# Approximate values from a learned model for real and hypothetical materials (not calculations)

We ran ML-r²SCAN on the Gd_S + S_Gd antisite pair in AlGd3S6 (Cmc2_1) (charge: 0) and found that its antisite pair formation energy (nearby sites) is 7.8 eV.

We ran ML-r²SCAN on the Ge_Zr + Zr_Ge antisite pair in Zr5Ge3 (I4/mcm) (charge: 0) and found that its antisite pair formation energy (nearby sites) is 3.7 eV.

We ran ML-r²SCAN on the Si_Rh + Rh_Si antisite pair in Rh7Er4Si6 (Im-3m) (charge: 0) and found that its antisite pair formation energy (nearby sites) is 2.2 eV.

We ran ML-r2SCAN+rVV10 on the Al_Sr + Sr_Al antisite pair in AlSr3As3 (Cmce) (charge: 0) and found that its antisite pair formation energy (nearby sites) is 3.5 eV.

When the Ti_Zr + Zr_Ti antisite pair in Ti11ZrO24 (Cm) (charge: 0) is calculated with ML-r²SCAN, the antisite pair formation energy (nearby sites) is -0.4 eV.

When Li and Pd on each other's sites in Li2Pd13 (P-1) (charge: 0) is calculated with ML-r²SCAN, the antisite pair formation energy (nearby sites) is 0.0 eV.

When the W_Mo + Mo_W antisite pair in ordered W0.5Mo1.5S3 (P6_322) (charge: 0) is calculated with ML-r²SCAN, the antisite pair formation energy (nearby sites) is 0.2 eV.

When Cl and N on each other's sites in C16H21ClNRu (P-1) (charge: 0) is calculated with ML-r2SCAN+rVV10, the antisite pair formation energy (nearby sites) is 3.1 eV.